Surrogate-model predictions

At the estimated r2SCAN+rVV10 level, Pm-3m TbHg(110) on P-3m1 Li2CeP2(0001) (remark: this method failed a lab check: work of separation) shows an ideal work of separation (W_sep) of 1.2 J/m².

According to estimated r2SCAN+rVV10, cubic LaS (100)/tetragonal LaOCl (001) (remark: this method failed a lab check: work of separation) has an ideal work of separation (W_sep) of 0.9 J/m².

According to estimated r2SCAN+rVV10, hexagonal K3P (0001)/monoclinic Nb2O5 (100) has an ideal work of separation (W_sep) of 0.7 J/m².

According to estimated r2SCAN+rVV10, cubic VH2 (110)/rhombohedral Zr3O (10-11) has an ideal work of separation (W_sep) of 2.7 J/m².